ML-DFT (r2SCAN) gives GeSbF6 (space group P-1) a CBM effective mass of 1.60 m0.

an ML model of a learned potential predicts that amorphous Si79Y21 oxide has a mass per unit volume of 2.77 g/cm^3.

ML-r2SCAN+rVV10 with HSE06 band edges gives InSe (0001) [P-6m2] on top of cubic Cs2SnCl6 (111) a ΔE_v (InSe relative to Cs2SnCl6) of 2.36 eV.

ML-DFT (r2SCAN) predicts that an amorphous SiO2/HfO2 stack with an oxide layer whose cations are 75% tin and 25% titanium (remark: a learned potential made the glass; this method failed a lab check; the HfO2 is largely crystalline) has a threshold voltage shift of -0.071 V.

ML-DFT (r2SCAN) gives InNiTm2Ge5 (space group Amm2) an electrical resistivity at 300 K of 37.7 micro-ohm cm.

ML-r2SCAN+rVV10 predicts that glassy Ge18Si5Se77 (remark: a learned potential made the glass) has a Young's modulus of 12.6 GPa.

ML-HSE06 with spin-orbit coupling where it matters, averaged at 300 K predicts that Ga2Sc6Zr3Ge3O24 (space group P2_1) has an average hole effective mass (HSE06) of 5.0 m0.

ML-r2SCAN+rVV10 gives NbSnSrNaO6 (space group F-43m) an estimated band gap of 3.91 eV.

ML-r2SCAN+rVV10 predicts that monolayer WSi2N4 supported on Rh (111) has an energy per unit area to separate the interface into unrelaxed slabs of 0.54 J m-2.

ML-r2SCAN+rVV10 gives BiY2Rh (space group Cmcm) a plasma frequency of 2.28 eV.

ML-r2SCAN with HSE06 band edges gives Fe on Ge's site in Cu2GeS3 (space group Cc) (in the growth that favours it most) (remark: further charges may be stable) a ΔH_f (E_F = E_VBM + E_g/2) of 0.49 eV.

ML-hybrid DFT (HSE06) predicts that an O dopant on a F site in AsSF (space group P2_1/m) (remark: further charges may be stable) has a (0/-) charge transition level above the VBM of 1.14 eV.

ML-r2SCAN+rVV10 gives amorphous Si71B14Mg10Al5 oxynitride with 55% N (remark: a learned potential made the glass) a Young's modulus of 156 GPa.

ML-r2SCAN+rVV10 gives monolayer GaS supported on CoSi2 (110) an energy per unit area to separate the interface into unrelaxed slabs of 0.42 J m-2.

ML-r2SCAN+rVV10 predicts that InTl2AgCl6 (space group P2_1/c) has an enthalpy of formation of -1.22 eV/atom.

ML-DFT (r2SCAN) predicts that amorphous C71Sc12La10Hf7 oxide (remark: a learned potential made the glass) has a static relative permittivity of 8.5.